| crystal | symmetry | system | functional | remark | result |
|---|---|---|---|---|---|
| Sb$_{4}$Se$_{3}$Te$_{3}$ | Pmc2$_{1}$, no. 26 | Se self-interstitial, growth conditions giving the lowest defect formation energy | ML-r²SCAN+rVV10 with HSE06 band edges | further charges may be stable | formation energy with Fermi level in mid gap 1.3 eV |
| YMnInO$_{5}$ | C2/m, no. 12 | O vacancy defect, growth conditions giving the lowest defect formation energy | ML-r²SCAN with HSE06 band edges | further charges may be stable | formation energy with Fermi level in mid gap 0.6 eV |
| GaLa(LuO$_{3}$)$_{2}$ | R-3, no. 148 | H at an interstitial site | an ML model of the study of a defect (r²SCAN+rVV10, against HSE06's band edges) | further charges may be stable | defect's formation energy in mid-gap, under the growth that favours it 1.3 eV |
| ZnAl$_{2}$As$_{2}$Te | Cc, no. 9 | K substitutional on Te | an ML model of the study of a defect (r²SCAN, against HSE06's band edges, with one trapped carrier's self-interaction removed) | further charges may be stable | defect's formation energy in mid-gap, under the growth that favours it 2.8 eV |
| Na2Ta4O11 | R-3c | Ta on Na's site, in the growth that favours it most | ML-r²SCAN with HSE06 band edges | further charges may be stable | formation energy with Fermi level in mid gap -2.3 eV |
| Ag2BeZrTe3Se | Cm | interstitial Ag | an ML model of the study of a defect (r²SCAN+rVV10, against HSE06's band edges) | further charges may be stable | defect's formation energy in mid-gap, under the growth that favours it 0.8 eV |
| Cu$_{2}$InGaS$_{4}$ | I-42m, no. 121 | Ga-on-In antisite, growth conditions giving the lowest defect formation energy | ML-r²SCAN with HSE06 band edges | further charges may be stable | formation energy with Fermi level in mid gap 0.0 eV |
| La$_{3}$Au$_{3}$Bi$_{4}$ | I-43d, no. 220 | La vacancy defect, growth conditions giving the lowest defect formation energy | ML-r²SCAN+rVV10 with HSE06 band edges | further charges may be stable | formation energy with Fermi level in mid gap 1.9 eV |
| ZrSe$_{3}$ | P2$_{1}$/m, no. 11 | F substitutional on Se, growth conditions giving the lowest defect formation energy | ML-r²SCAN+rVV10 with HSE06 band edges | further charges may be stable | formation energy with Fermi level in mid gap 1.2 eV |
| PtSi$_{3}$P$_{2}$ | P1, no. 1 | Ge substitutional on P, growth conditions giving the lowest defect formation energy | ML-r²SCAN with HSE06 band edges | further charges may be stable | formation energy with Fermi level in mid gap 0.5 eV |
| SiC | P6$_{3}$mc, no. 186 | B substitutional on Si, growth conditions giving the lowest defect formation energy | ML-r²SCAN with HSE06 band edges | further charges may be stable | formation energy with Fermi level in mid gap 1.5 eV |
| kesterite Ag$_{2}$ZnGeSe$_{4}$ | - | O substitutional on Se, growth conditions giving the lowest defect formation energy | ML-r²SCAN with HSE06 band edges | further charges may be stable | formation energy with Fermi level in mid gap 0.9 eV |